Surrogate-model predictions

| formula | method | remark | work of separation [J/m²] |
|---|---|---|---|
| I4/mmm SrGa4(112) on Im-3m K(110) | ML-predicted r2SCAN+rVV10 | - | 0.8 |
| Fm-3m Au(100) on Fm-3m KH(100) | ML-predicted r2SCAN+rVV10 | this method failed a lab check: work of separation | 0.93 |
| P-62m TaN(11-20) on F-43m InAs(110) | ML-predicted r2SCAN+rVV10 | this method failed a lab check: work of separation | 0.73 |
| I4/mmm Na2HgO2(110) on F-43m ZnSe(110) | ML-predicted r2SCAN+rVV10 | - | 0.48 |
| Al4CO4 (110)/rhombohedral Ga2O3 (10-11) interface | ML-predicted r2SCAN+rVV10 | - | 2.19 |
| PtSn (10-10)/MnPd (001) interface | ML-predicted r2SCAN+rVV10 | - | 2.95 |
| P4/mmm Ba2Nb5O9(001) on Pbam PbZrO3(001) | ML-predicted r2SCAN+rVV10 | this method failed a lab check: work of separation | 2.61 |
| Al (111)/CuSe2 (010) interface | ML-predicted r2SCAN+rVV10 | - | 1.37 |